crystal  method  remark  hole barrier from the first layer into the second [eV]
interface of Ge with Hg$_{0.1875}$Zn$_{0.5625}$Mg$_{0.25}$S on Si(110)  ML-HSE06+SOC  this method failed a lab check  2.21
interface of CdS$_{0.9375}$Te$_{0.0625}$ with AlSb on InP(001)  ML-HSE06+SOC  this method failed a lab check  -1.64
interface of GaAs$_{0.1875}$P$_{0.8125}$ with Al$_{0.6875}$Ga$_{0.3125}$As$_{0.125}$P$_{0.875}$ on GaAs$_{0.75}$Sb$_{0.25}$(110)  ML-HSE06+SOC  this method failed a lab check  0.40
In0.6875Ga0.3125As/In0.625Ga0.375As0.1875Sb0.8125 on ZnTe(001)  ML-HSE06+SOC  this method failed a lab check  -0.63
GaAs0.25P0.75/In0.1875Ga0.8125As0.625P0.375 on In0.125Al0.875As(001)  ML-HSE06+SOC  this method failed a lab check  -0.03
interface of InAs with Al$_{0.625}$Ga$_{0.375}$As$_{0.5}$P$_{0.5}$ on GaAs(001)  ML-HSE06+SOC  this method failed a lab check  0.83
In0.75Al0.25As/InAs0.875Sb0.125 on InP(001)  ML-HSE06+SOC  this method failed a lab check  -0.39
interface of Sn with InP on InP(110)  ML-HSE06+SOC  this method failed a lab check  1.00
interface of Al$_{0.625}$Ga$_{0.375}$As with GaP on GaAs(001)  ML-HSE06+SOC  this method failed a lab check  -0.07
In0.75Al0.25As/In0.875Al0.125As0.125P0.875 on In0.875Al0.125As(001)  ML-HSE06+SOC  this method failed a lab check  0.17
Al0.5Ga0.5As0.9375Sb0.0625/In0.25Al0.4375Ga0.3125As0.25P0.3125Sb0.4375 on GaAs(001)  ML-HSE06+SOC  this method failed a lab check  -0.51
interface of Al$_{0.125}$Ga$_{0.875}$As with GaP on In$_{0.5625}$Al$_{0.4375}$P(001)  ML-HSE06+SOC  this method failed a lab check  0.19
interface of Si$_{0.28125}$Ge$_{0.71875}$ with Si$_{0.1875}$Ge$_{0.8125}$ on Si$_{0.5}$Ge$_{0.5}$(001)  ML-HSE06+SOC  this method failed a lab check  -0.10
interface of In$_{0.125}$Al$_{0.6875}$Ga$_{0.1875}$N with In$_{0.1875}$Al$_{0.5625}$Ga$_{0.25}$N on GaN(0001)  ML-HSE06+SOC  this method failed a lab check  -0.17
interface of InAs$_{0.4375}$P$_{0.5625}$ with In$_{0.6875}$Ga$_{0.3125}$P on InP(001)  ML-HSE06+SOC  this method failed a lab check  0.16
interface of In$_{0.0625}$Ga$_{0.9375}$Sb with In$_{0.25}$Al$_{0.75}$As$_{0.1875}$Sb$_{0.8125}$ on AlSb(001)  ML-HSE06+SOC  this method failed a lab check  0.43